Estimates, from a fitted model

# ML-estimated atomic volume [Å³/atom]
Tb2Ca2SiO7 | 13.1
SnCr2O3F2 | 12.3
Na2InGe4HO11 | 12.7
RbInP2S7 | 26
Ba5Au2O8 | 17.8
Sr3AlP3 | 27
AgHg2As0.92V0.08O4 | 15.8
Bi3Se12I | 29
P2S8TlW | 25
Cs2Cd2O3 | 21
Cs2PAg4AuI6F6 | 28
Fe2SnW | 14.1
Al2Pt0.8O0.2 | 15.3
Ag6OF11 | 13.9
NdMg4.75Zn0.25Ni | 22
Tl4SnCl6 | 30
CsTl2TeAuCl10 | 30
HoB2Ge2 | 14.4
CsH4C6S3N [P21/c] | 15.8
Cs4SrI6 | 51
SrCuInF7 | 13.6
KTlNbOH5 | 14.4
EuH2C2S6 | 19.9
Ba1.6Sr0.4HoNbCe0.018O6.036 | 14.9
P2WPd [P6_3/mmc] | 14.7
NdSiPt2 | 18.6
Eu3ZnO5 [P2_1/c] | 13.8
Gd2NiTe2Se2O14 | 13.7
C9H3Cl9N | 16.8
Fe0.93Ce0.07Cr2Se3.95 | 19.1
Sr2NdSbO6 | 14.6
Li2B4Se7 | 20